Estimated by a model fitted to DFT

## palladium(001)–magnesium tungstate (010) (wolframite structure) interface
ML-predicted r2SCAN+rVV10 results
remark: this method failed a lab check: a work of adhesion's change between two substrates
work of separation: 0.83 J/m²

## film of α-Ga(001) on hexagonal nickel antimonide (0001)
ML-predicted r2SCAN+rVV10 results
work of separation: 2.77 J/m²

## film of orthorhombic zirconium digermanide (010) on rhombohedral zinc metatitanate (0001)
ML-predicted r2SCAN+rVV10 results
remark: this method failed a lab check: work of separation
work of separation: 1.41 J/m²

## AgMg(110) on Mo2N(101) (anti-anatase structure)
ML-predicted r2SCAN+rVV10 results
remark: this method has passed no lab check, and failed one on pairs that react
work of separation: 2.72 J/m²